Machine-learning estimates, not calculations

Crystal, Theory, Remark, Result
Im-3m Na(100) on Pa-3 PdSb2(100), ML-estimated r2SCAN+rVV10, -, work of separation per unit area 1.2 J/m²
cubic Ge(110)/orthorhombic ZrGeTe4(010), ML-estimated r2SCAN+rVV10, -, work of separation per unit area 0.6 J/m²
orthorhombic CaTi2O4(001)/hexagonal Ru(10-10), ML-estimated r2SCAN+rVV10, -, work of separation per unit area 2.5 J/m²
cubic MgS(100)/cubic BaSnO3(100), ML-estimated r2SCAN+rVV10, -, work of separation per unit area 1 J/m²
tetragonal Mo5Si3(100)/fcc Ni(100), ML-estimated r2SCAN+rVV10, -, work of separation per unit area 5.1 J/m²
tetragonal Co2B(101)/tetragonal ZnGeP2(110), ML-estimated r2SCAN+rVV10, this method failed a lab check: work of separation, work of separation per unit area 2.6 J/m²
orthorhombic Pd3S(001)/cubic MgAu(110), ML-estimated r2SCAN+rVV10, -, work of separation per unit area 2.4 J/m²
CoAl(110) bonded to PdCoO2(01−12), ML-estimated r2SCAN+rVV10, "this method has passed no lab check, and failed one on pairs that react", interface separation energy 2.7 J/m²